These calculated values have been blurred a little, so none is exact

| formula | space group | case | method | remark | result |
|---|---|---|---|---|---|
| monoclinic HfO2 | P21/c | Mg on Hf's site next to Sn on Hf's site | approximate HSE06 | - | binding energy (positive if they attract) (Mg_Hf(-2) + Sn_Hf(0) → Mg_Hf–Sn_Hf(-2)) 0.07 eV |
| alpha-Al₂O₃ | R3̄c | C dopant on an Al site (CAl) | approximate HSE06 | the host may rearrange around C_Al(-3) | transition level above valence band (-1/-3) 6.72 eV |
| 4H-SiC | - | P–Be complex (PC–BeSi) | approximate HSE06 | - | binding energy (positive if they attract) (Be_Si(-2) + P_C(+1) → Be_Si–P_C(-1)) 1.89 eV |